Surrogate-model predictions for possibly hypothetical materials (not simulated directly)

Compound, Functional, Remark, Valence offset (film less substrate) [eV]
P-3m1 Ge2Sb2Te5(0001) on R-3m TlErS2(0001), ML-r2SCAN+rVV10 with HSE06 band edges, 4f levels left out, -0.28
Rh2S3(001) (Pbcn)/AlInAs2(001) (P-4m2) [zincblende (100)], ML-r2SCAN+rVV10 with HSE06 band edges, -, -0.17
SrF2(110) (Fm-3m)/Bi2TeO6(110) (Cmce), ML-r2SCAN+rVV10 with HSE06 band edges, -, -2.45
SnS2(0001) (P-3m1)/Ba2ZnN2(110) (I4/mmm), ML-r2SCAN+rVV10 with HSE06 band edges, -, -1.54
Si3N4(0001) (P6_3/m)/Bi2Te3(0001) (R-3m), ML-r2SCAN+rVV10 with HSE06 band edges, -, -0.38
MgI2(0001) (P-3m1)/CsF(100) (Fm-3m), ML-r2SCAN+rVV10 with HSE06 band edges, -, 0.27
P-3m1 CaO2H2(0001) on Pm-3m BaZrO3(110), ML-r2SCAN+rVV10 with HSE06 band edges, -, -0.71
F-43m SiGe(110) on P4/nmm SrTiN2(001), ML-r2SCAN+rVV10 with HSE06 band edges, -, 0.25
MgF2(100) (P4_2/mnm)/In2O3(100) (Ia-3), ML-r2SCAN+rVV10 with HSE06 band edges, -, -3.35
AlGaAs2(100) (P-4m2) [zincblende (110)]/La2O3(110) (Ia-3), ML-r2SCAN+rVV10 with HSE06 band edges, -, 2.90
RbLaS2(0001) (R-3m)/Nd2O3(0001) (P-3m1), ML-r2SCAN+rVV10 with HSE06 band edges, 4f levels left out, 3.74
PtF4(010) (Fdd2)/ZnS(110) (F-43m), ML-r2SCAN+rVV10 with HSE06 band edges, -, -1.35